Within ML-r2SCAN and HSE06, Ni2V2O7 (P-1) is found to have a static dielectric constant ε$_0$ of 12.4.
Within ML-r²SCAN, Tm2MgB3SbO11 (R-3) is found to have an effective mass of a hole (m*$_h$) of 5.3 mₑ.
Within ML-r²SCAN, the tetragonal LaAu$_2$AlSn(102) surface (P4/nmm) is found to have a workfunction of 3.92 eV.
Within ML-r²SCAN, orthorhombic Fe$_6$IrZn$_5$ (Immm) is found to have an estimated E$_g$ of 0.00 eV.
Within ML-HSE, hexagonal Hf$_2$AlP (P6$_3$/mmc) is found to have an estimated E$_g$ of 0.00 eV.
the rhombohedral Li$_3$Y$_3$HfMnC$_3$(11-20) surface (R3m) was studied in ML-r²SCAN, where its workfunction equals 2.86 eV.
A Cu$_{\mathrm{Cd}}$ center in tetragonal BeCdSi$_2$P$_4$ (I-4) was studied in ML-HSE (remark: further charges may be stable), where its donor level (+/0) above E$_v$ equals 0.04 eV.
hexagonal MnCrSi$_8$W$_2$ (P-6m2) was studied in an ML model of the bands' velocities (r2SCAN, with PBEsol's spin-orbit correction), where its r2SCAN plasma frequency equals 2.18 eV.